Within ML-r²SCAN+rVV10, Ge₂Sb₂Te₅(0001) deposited on rhombohedral Al₂O₃(112̄3) (remark: this method failed a lab check) is found to have a work of separation of 0.50 J/m^2.